Machine-learning estimates, not calculations

ML-estimated r2SCAN+rVV10 run on TiSi2(001) [Cmcm]/hexagonal Tm(10-10) stack finished: ideal work of separation (W_sep) = 2.92 J/m²
ML-estimated r2SCAN+rVV10 run on tetragonal Ti2N(111)/cubic Ni3Ge(100) stack finished: ideal work of separation (W_sep) = 4.99 J/m²
ML-estimated r2SCAN+rVV10 run on Pm-3m MgPd(110) on Pm-3m CsBr(110) (remark: this method failed a lab check: work of separation) finished: ideal work of separation (W_sep) = 0.46 J/m²
ML-estimated r2SCAN+rVV10 run on pyroxene-type BiGaO3(001)/rhombohedral Bi2Te3(0001) stack finished: ideal work of separation (W_sep) = 0.29 J/m²
ML-estimated r2SCAN+rVV10 run on Fm-3m SnF3(100) on P63/mmc BaAgP(10-10) finished: ideal work of separation (W_sep) = 0.85 J/m²
ML-estimated r2SCAN+rVV10 run on Fd-3m NdMg2(110) on Fm-3m Au(100) finished: ideal work of separation (W_sep) = 2.96 J/m²
ML-estimated r2SCAN+rVV10 run on tetragonal Ta2B(001)/cubic CrN(100) stack (remark: this method failed a lab check: work of separation) finished: ideal work of separation (W_sep) = 3.22 J/m²
ML-estimated r2SCAN+rVV10 run on HfN(001) with an Ir(001) overlayer (remark: this method has passed no lab check, and failed one on pairs that react) finished: separation work = 4.56 J/m²
ML-estimated r2SCAN+rVV10 run on cubic Li2Se(111)/vacancy-ordered double perovskite Cs2ZrCl6(110) stack finished: ideal work of separation (W_sep) = 0.18 J/m²
ML-estimated r2SCAN+rVV10 run on P63/mcm Ti5Si3(0001) on P63/mmc La(0001) finished: ideal work of separation (W_sep) = 2.59 J/m²
ML-estimated r2SCAN+rVV10 run on Fm-3m Pt(111) on P6/mmm ZrB2(10-11) finished: ideal work of separation (W_sep) = 4.51 J/m²
ML-estimated r2SCAN+rVV10 run on Pm-3n Nb3Au(111) on Fm-3m Pb(111) finished: ideal work of separation (W_sep) = 2.38 J/m²
ML-estimated r2SCAN+rVV10 run on tetragonal PdHg(110)/cubic BAs(110) stack (remark: this method failed a lab check: work of separation) finished: ideal work of separation (W_sep) = 1.48 J/m²
ML-estimated r2SCAN+rVV10 run on α-V3S(100)/monoclinic Ni3Sn4(100) stack finished: ideal work of separation (W_sep) = 3 J/m²
ML-estimated r2SCAN+rVV10 run on cubic TaIr3(111)/rhombohedral KPrTe2(0001) stack (remark: this method failed a lab check: work of separation) finished: ideal work of separation (W_sep) = 0.56 J/m²
ML-estimated r2SCAN+rVV10 run on tetragonal YSi2(103)/tetragonal MoSi2(110) stack finished: ideal work of separation (W_sep) = 2.21 J/m²
ML-estimated r2SCAN+rVV10 run on cubic YP(100)/orthorhombic BiInO3(110) stack (remark: this method failed a lab check: work of separation) finished: ideal work of separation (W_sep) = 1.1 J/m²
ML-estimated r2SCAN+rVV10 run on cubic CdTe(110)/orthorhombic Sc2S3(001) stack finished: ideal work of separation (W_sep) = 0.36 J/m²
ML-estimated r2SCAN+rVV10 run on D0a Cu3Al(021)/hexagonal VB2(10-11) stack finished: ideal work of separation (W_sep) = 2.95 J/m²
ML-estimated r2SCAN+rVV10 run on rhombohedral perovskite LaCuO3(01-12)/tetragonal HfH2(101) stack finished: ideal work of separation (W_sep) = 5.67 J/m²
ML-estimated r2SCAN+rVV10 run on tetragonal Na2HgO2(110)/orthorhombic Sc2Te3(001) stack finished: ideal work of separation (W_sep) = 0.8 J/m²
ML-estimated r2SCAN+rVV10 run on cubic YSe(100)/tetragonal W2B(211) stack finished: ideal work of separation (W_sep) = 2.28 J/m²
ML-estimated r2SCAN+rVV10 run on body-centered cubic Mo(100)/orthorhombic V3B4(110) stack finished: ideal work of separation (W_sep) = 5.38 J/m²
ML-estimated r2SCAN+rVV10 run on F-43m ZrCoBi(110) on P213 RuSi(100) finished: ideal work of separation (W_sep) = 2.78 J/m²
ML-estimated r2SCAN+rVV10 run on β-Co(110)/cubic PbS(111) stack (remark: this method failed a lab check: work of separation) finished: ideal work of separation (W_sep) = 2.03 J/m²
ML-estimated r2SCAN+rVV10 run on body-centered cubic W(111)/cubic K2O(111) stack (remark: this method failed a lab check: work of separation) finished: ideal work of separation (W_sep) = 2.23 J/m²
ML-estimated r2SCAN+rVV10 run on Pm-3m VRh3(100) on Fd-3m PrMg2(100) finished: ideal work of separation (W_sep) = 3.71 J/m²
ML-estimated r2SCAN+rVV10 run on Pnma Ir2Si(001) on Amm2 BaTiO3(100) (remark: this method failed a lab check: work of separation) finished: ideal work of separation (W_sep) = 1.58 J/m²
ML-estimated r2SCAN+rVV10 run on B-terminated ScB2(0001) with an Au(111) overlayer (remark: this method has passed no lab check, and failed one on pairs that react) finished: separation work = 2.66 J/m²
ML-estimated r2SCAN+rVV10 run on I4/mmm ZrH2(101) on Fm-3m Co(110) finished: ideal work of separation (W_sep) = 3.13 J/m²
ML-estimated r2SCAN+rVV10 run on full-Heusler Co2MnSn(110)/tetragonal CuGaS2(110) stack (remark: this method failed a lab check: work of separation) finished: ideal work of separation (W_sep) = 1.61 J/m²
ML-estimated r2SCAN+rVV10 run on Pm-3m VRh3(100) on Immm V3B4(001) finished: ideal work of separation (W_sep) = 5.07 J/m²